Estimates, from a fitted model

Table 1. Selected properties of CBr. ML-estimated enthalpy of formation: 0.01 eV per atom
Table 1. Selected properties of HgRb2Sb4S8. ML-estimated band gap: 2.12 eV